# Machine-learning estimates for materials that may not exist (not simulated directly)

amorphous Ti83Hf17 oxide | ML-r2SCAN (remark: a learned potential made the glass) | static dielectric constant: 29.1